Output of a DFT surrogate for materials that may not exist

Within ML-r²SCAN, ZrSeS2 in R3m (at 300 K) is found to have a median MFP of heat-carrying phonons of 61 nm.
Within ML-r2SCAN+rVV10, Ba2Ca4Sc2S2O7 in Pm (at 300 K) is found to have a median MFP of heat-carrying phonons of 12.5 nm.
As2GeO6 in P1 (temperature: 300 K) was studied in ML-r2SCAN+U, where its median MFP of heat-carrying phonons equals 42 nm.
the barium hafnium titanium sulfide Ba3Hf2TiS9 in P-3m1 (temperature: 300 K) was studied in ML-r²SCAN, where its median MFP of heat-carrying phonons equals 4.3 nm.
the rubidium iridium oxide Rb4IrO4 in C2/m (temperature: 300 K) was studied in ML-r²SCAN, where its median MFP of heat-carrying phonons equals 9.3 nm.
Within ML-r2SCAN+U, the cesium neptunium vanadium oxide CsNpV2O8 in C2/m (temperature: 300 K) is found to have a median MFP of heat-carrying phonons of 2.61 nm.
the cesium yttrium oxide CsYO3 in Pm-3m (temperature: 300 K) was studied in ML-r2SCAN+U, where its median MFP of heat-carrying phonons equals 17.8 nm.
Within ML-r²SCAN, GeLa2Mg4N8W in Cm (temperature: 300 K) is found to have a median MFP of heat-carrying phonons of 81 nm.
Na2MgZn3F10 in Cmcm (at 300 K) was studied in ML-r²SCAN, where its median MFP of heat-carrying phonons equals 7.9 nm.
Ga4Sb6Se18Sn3 in R3m (temperature: 300 K) was studied in ML-r2SCAN+rVV10, where its median MFP of heat-carrying phonons equals 17.0 nm.
Hf2O(VO4)2 in C2 (at 300 K) was studied in ML-r²SCAN, where its median MFP of heat-carrying phonons equals 9.0 nm.
Within ML-r2SCAN+rVV10, MoS6Se2W3 in P3m1 (temperature: 300 K) is found to have a median MFP of heat-carrying phonons of 244 nm.
Within ML-r²SCAN, Zn3SeS2 in Cc (at 300 K) is found to have a median MFP of heat-carrying phonons of 287 nm.
Within ML-r²SCAN, Ca3Ge3O10Rb2 in C2/c (temperature: 300 K) is found to have a median MFP of heat-carrying phonons of 16.4 nm.
Within ML-r²SCAN, the sodium thallium fluoride Na3TlF6 in Pna2_1 (temperature: 300 K) is found to have a median MFP of heat-carrying phonons of 8.3 nm.
Within ML-r²SCAN, the strontium gallium iron oxide Sr3Ga2Fe4O12 in Pccm (temperature: 300 K) is found to have a median MFP of heat-carrying phonons of 48 nm.
the calcium hafnium titanium oxide Ca3Hf2TiO9 in P1 (temperature: 300 K) was studied in ML-r²SCAN, where its median MFP of heat-carrying phonons equals 24.0 nm.
Within ML-r²SCAN, the Zr-Ru-Pt-Bi compound Zr2RuPtBi2 in I-42d (temperature: 300 K) is found to have a median MFP of heat-carrying phonons of 80 nm.
RbNa2F6 in Fd-3m (at 300 K) was studied in ML-r2SCAN+U, where its median MFP of heat-carrying phonons equals 5.4 nm.
Within ML-r²SCAN, BaCaTi2Ge2O10 in P21 (at 300 K) is found to have a median MFP of heat-carrying phonons of 20.0 nm.
Within ML-r²SCAN, the barium palladium fluoride BaPd2F7 in C2/c (temperature: 300 K) is found to have a median MFP of heat-carrying phonons of 10.5 nm.
the sodium manganese vanadium oxide NaMnVO4 in Pnma (temperature: 300 K) was studied in ML-r²SCAN, where its median MFP of heat-carrying phonons equals 8.5 nm.
Within ML-r2SCAN+rVV10, strontium selenide (SrSe) in P1 (temperature: 300 K) is found to have a median MFP of heat-carrying phonons of 22.7 nm.
Within ML-r²SCAN, the calcium aluminum nitride Ca3Al2N4 in Pnna (temperature: 300 K) is found to have a median MFP of heat-carrying phonons of 15.0 nm.
H2K2Mn3O10V2 in C2/m (temperature: 300 K) was studied in ML-r2SCAN+U, where its median MFP of heat-carrying phonons equals 17.4 nm.
AsBrCl2Ga3O18Tc2 in C2/m (temperature: 300 K) was studied in ML-r²SCAN, where its median MFP of heat-carrying phonons equals 16.3 nm.
Within ML-r²SCAN, the barium magnesium sulfide BaMg2S3 in P-3m1 (temperature: 300 K) is found to have a median MFP of heat-carrying phonons of 7.4 nm.
Within ML-r2SCAN+rVV10, Ca5OSe4 in I4/m (at 300 K) is found to have a median MFP of heat-carrying phonons of 28.6 nm.
the potassium copper palladium fluoride KCuPdF5 in Imma (temperature: 300 K) was studied in ML-r2SCAN+U, where its median MFP of heat-carrying phonons equals 2.06 nm.
Within ML-r²SCAN, AlCd2IO6 in P2_1/c (temperature: 300 K) is found to have a median MFP of heat-carrying phonons of 30.9 nm.
Within ML-r2SCAN+U, MnNO6Sc in P-31c (temperature: 300 K) is found to have a median MFP of heat-carrying phonons of 30.2 nm.
Within ML-r²SCAN, the radium strontium cadmium fluoride RaSr2CdF8 in Pm (temperature: 300 K) is found to have a median MFP of heat-carrying phonons of 12.0 nm.